# Predictions of a model fitted to DFT for real and hypothetical materials (not simulated directly)

orthorhombic BiAsS3 (space group P212121)
functional: ML-r²SCAN+rVV10
v_m: 1.75 km/s

orthorhombic Cd6SiGe2O12 (space group Cmcm)
functional: ML-HSE
refractive index n: 1.99

HfV3N2Ga2 (space group P3m1)
functional: ML-r²SCAN
density of states at the Fermi energy including spin-orbit interaction: 0.467 per eV per atom

ZrIrGe2 (space group P4/nmm)
functional: ML-r²SCAN
Young's modulus (Y): 207 GPa

trigonal CaMn2S2 (space group P-3m1)
functional: ML-r²SCAN
estimated minimum direct band gap: 1.43 eV

orthorhombic Tb2TiO5 (space group Pnma)
functional: ML-r²SCAN
integrated molar absorption coefficient of the strongest IR band: 1481 km/mol

tetragonal ErNi2B2N (space group I4/mmm)
functional: ML-r²SCAN
density of states at the Fermi level: 0.474 per eV per atom

triclinic Tb6MgAl2CuS14 (space group P-1), at 300 K
functional: ML-r²SCAN+rVV10
median free path of the heat carriers: 32.7 nm

amorphous SiO2–BaO (85 mol% SiO2, 15 mol% BaO)
functional: ML-r²SCAN+rVV10
remark: a learned potential made the glass
mean bond length ⟨d⟩: 1.914 angstrom

Ca4Ti2Si9Sb3Pd12 (space group R-3m)
functional: ML-r²SCAN
abs. cross section per particle volume (small sphere in water, 400–700 nm): 16.5 μm²/μm³

NiRu2Si4O12 (space group C2)
functional: ML-r²SCAN+U
maximum phonon frequency: 1162 1/cm

rhombohedral CsClO3 (space group R3m)
functional: ML-r²SCAN
energy offset between the first and second valence bands: 0.140 eV

Hf12H9GdN2O8 (space group Cc)
functional: ML-r²SCAN+rVV10
universal elastic anisotropy index: 0.34

monoclinic ErZr12Nb3Al9Mo3 (space group P2/m)
functional: ML-r²SCAN
reflectance at 550 nm: 54.8 %

NiRe2O8 (space group P-3m1)
functional: ML-r²SCAN+U
width of the largest phonon bandgap: 511 1/cm

hexagonal BeSe (space group P63mc), H interstitial (H(i)), in the growth that favours it most
functional: ML-r²SCAN with HSE06 band edges
remark: further charges may be stable
defect formation energy at the valence band maximum (q = 0): 3.15 eV